Machine-learning estimates, not calculations

At the ML-r2SCAN+rVV10 level, a film of Bi2Ir2O7(111) on Ag(111) shows an ideal work of separation (W_sep) of 1.43 J m⁻².
At the ML-r2SCAN+rVV10 level, a film of Pt3Ge2(100) on RbNdSe2(10-14) (remark: this method failed a lab check: work of separation) shows an ideal work of separation (W_sep) of 1.1 J m⁻².
According to ML-r2SCAN+rVV10, a film of RbErS2(0001) on Li2S(111) has an ideal work of separation (W_sep) of 0.25 J m⁻².
According to ML-r2SCAN+rVV10, a film of ScTe(10-10) on Zr5Si3(0001) has an ideal work of separation (W_sep) of 1.44 J m⁻².
At the ML-r2SCAN+rVV10 level, a film of Mo2GaC(0001) on TaS2(0001) shows an ideal work of separation (W_sep) of 2.68 J m⁻².
According to ML-r2SCAN+rVV10, a film of Be(0001) on LiGaO2(010) (remark: this method failed a lab check: a work of adhesion's change between two substrates) has a separation work of 1.61 J m⁻².
According to ML-r2SCAN+rVV10, Fd-3m LaRh2(111) on I4/mmm TiH2(101) has an ideal work of separation (W_sep) of 2.1 J m⁻².
According to ML-r2SCAN+rVV10, a film of MgPd(110) on TiB2(0001) has an ideal work of separation (W_sep) of 3.68 J m⁻².
According to ML-r2SCAN+rVV10, a film of VIr3(100) on ThN(100) has an ideal work of separation (W_sep) of 3.76 J m⁻².
At the ML-r2SCAN+rVV10 level, a film of V3B4(001) on Ta3AlC2(0001) shows an ideal work of separation (W_sep) of 5.13 J m⁻².
According to ML-r2SCAN+rVV10, a film of Ir3Si4(100) on V3B2(100) has an ideal work of separation (W_sep) of 4.45 J m⁻².
According to ML-r2SCAN+rVV10, a film of Pb(111) on HfSiO4(100) (remark: this method failed a lab check: a work of adhesion's change between two substrates) has a separation work of 0.39 J m⁻².